Estimates from a network trained on simulations for real and hypothetical materials (not calculations).

| compound | symmetry | case | theory | ionization energy [eV] |
|---|---|---|---|---|
| TiV3Sn2O12 | Pbcn | (311) slab | ML-r²SCAN+rVV10 | 5.54 |